Estimated by a model fitted to DFT

formula; symmetry; system; theory; migration barrier [eV]
monoclinic Ga2O3 (gallium oxide); No. 12; interstitial niobium (Nb(i)) diffusion, β-phase, +4 charge state; ML-estimated r²SCAN; 1.4
cubic InP (indium phosphide); No. 216; interstitial gold (Au(i)) diffusion, zinc-blende, +1 charge state; ML-predicted r²SCAN; 0.65
cubic Ge (germanium); No. 227; V(Ge)-mediated W(Ge) diffusion, diamond-cubic, +2 charge state; ML-HSE06; 1.83
cubic Y3Al5O12 (YAG); No. 230; interstitial vanadium diffusion, garnet, +2 charge state; estimated r²SCAN; 1.1
rhombohedral Al2O3 (alumina); No. 167; V(O)-mediated I(O) diffusion, corundum, +1 charge state; ML-HSE06; 4.89
tetragonal TiO2 (titanium dioxide); No. 136; interstitial chromium (Cr(i)) diffusion, rutile, +6 charge state; ML-estimated r²SCAN; 0.89
orthorhombic YF3 (yttrium fluoride); No. 62; V(F)-mediated N(F) diffusion, orthorhombic, -1 charge state; surrogate r²SCAN; 0.87
cubic TaC (tantalum carbide); No. 225; V(Ta)-mediated O(Ta) diffusion, rock-salt; estimated r²SCAN; 4.4
cubic Y2O3 (yttrium oxide); No. 206; interstitial cobalt (Co(i)) diffusion, bixbyite, +2 charge state; ML-estimated r²SCAN; 1.11
tetragonal ZrO2 (zirconia); No. 137; interstitial titanium (Ti(i)) diffusion, tetragonal, +4 charge state; ML-predicted r²SCAN; 2.61
cubic GaSb (gallium antimonide); No. 216; V(Ga)-mediated Ta(Ga) diffusion, zinc-blende, +1 charge state; ML-estimated HSE06; 1.82
cubic C (carbon); No. 227; interstitial boron (B(i)) diffusion, diamond-cubic, +3 charge state; estimated HSE06; 1.24
cubic CdTe (cadmium telluride); No. 216; interstitial tantalum (Ta(i)) diffusion, zinc-blende, +3 charge state; ML-predicted r²SCAN; 1.21
cubic GaAs (gallium arsenide); No. 216; interstitial palladium (Pd(i)) diffusion, zinc-blende, +1 charge state; surrogate r²SCAN; 0.24
hexagonal AlN (aluminum nitride); No. 186; interstitial carbon (C(i)) diffusion, wurtzite, neutral; surrogate r²SCAN; 1.79
cubic CaF2 (calcium fluoride); No. 225; interstitial arsenic (As(i)) diffusion, fluorite-type, +1 charge state; ML-estimated r²SCAN; 1.1
tetragonal GeO2 (germanium dioxide); No. 136; interstitial carbon (C(i)) diffusion, rutile, neutral; estimated r²SCAN; 1.69
cubic NiSi2 (nickel disilicide); No. 225; V(Si)-mediated Ru(Si) diffusion, fluorite-type; ML-estimated r²SCAN; 2.17
rhombohedral LiTaO3 (lithium tantalate); No. 161; interstitial palladium (Pd(i)) diffusion, rhombohedral, neutral; surrogate r²SCAN; 0.69